Properties predicted by machine learning for possibly hypothetical materials.

non-crystalline gallium scandium magnesium oxynitride (Ga0.54Sc0.37Mg0.09O0.886N0.38) | ML-r²SCAN (remark: a learned potential made the glass) | energy of formation per atom -2.20 eV per atom
amorphous SiO2/HfO2 interface modified by an oxide layer of 50 at.% Cs and 50 at.% Zr on a cation basis | ML-r²SCAN (remark: a learned potential made the glass; this method failed a lab check; the HfO2 is largely crystalline) | ΔVth -1.140 V
Y13Sn3NSe9 in R3, (4-1-32) slab | ML-RPBE | DFT (RPBE) adsorption energy for N* -0.82 eV
GaN/In0.0625Al0.25Ga0.6875N heterostructure (substrate: ZnO(0001)) | ML-HSE06 + SOC (remark: this method failed a lab check) | conduction-band edge of In0.0625Al0.25Ga0.6875N above that of GaN 0.12 eV